# Properties predicted by machine learning for possibly hypothetical materials (not calculations)

1. Ga0.0625In0.9375P/Ga0.625In0.375P grown on GaAs(110): ML-HSE06 + spin-orbit coupling (remark: this method failed a lab check) electron barrier from the first layer into the second 0.30 eV
2. Si(100)–AuSb2 interface: ML-r²SCAN interface energy 0.70 J/m²
3. amorphous Si50Zr50 oxynitride with 11% N: ML-r²SCAN with HSE06's shift (remark: a learned potential made the glass; this method failed a lab check) estimated Tauc gap 4.55 eV
4. In0.4375Al0.5625As0.75P0.25/Ga0.125In0.875P grown on GaAs(001): ML-HSE06 + spin-orbit coupling (remark: this method failed a lab check) hole barrier from the first layer into the second 0.07 eV
5. monoclinic HfV5C3 (C2/m, #12), (11-2) face: ML-r²SCAN work function 4.04 eV
6. orthorhombic NiScAsO4 (Cmcm, #63): ML-r²SCAN+U estimated band gap 2.41 eV
7. Y3Ir/HfO2 interface: ML-r²SCAN (remark: a learned potential made the glass; this method failed a lab check) effective work function 3.28 eV
8. triclinic KCs4LiAlAs3 (P-1, #2): ML-r²SCAN bulk modulus 15.3 GPa